Estimated by a model fitted to DFT

A complex of a P substitutional on O and a Mg substitutional on Hf in HfO2 (Pca2_1) was studied in ML-HSE (remark: shallow levels aren't counted), where its transition level above valence band (+3/+1) equals 2.64 eV.

A complex of Na at an interstitial site and Cu at an interstitial site in α-quartz SiO2 was studied in ML-predicted HSE (remark: shallow levels aren't counted), where its transition level above valence band (+3/+2) equals 0.91 eV.

A complex of a Hf substitutional on Al and a Fe substitutional on Al in α-Al2O3 was studied in surrogate HSE (remark: shallow levels aren't counted), where its transition level above valence band (0/-1) equals 6.62 eV.

A complex of a Si substitutional on O and a Si substitutional on Ga in beta-Ga2O3 was studied in ML-HSE (remark: shallow levels aren't counted), where its transition level above valence band (+3/+1) equals 2.08 eV.

Within surrogate HSE, a complex of K at an interstitial site and a Ti substitutional on Si in 4H-SiC (P6_3mc) (remark: shallow levels aren't counted) is found to have a transition level above valence band (+1/0) of 2.45 eV.

Within surrogate HSE, a complex of a Ge substitutional on Zn and a B substitutional on Zn in wurtzite ZnO (remark: shallow levels aren't counted) is found to have a transition level above valence band (+3/+1) of 1.89 eV.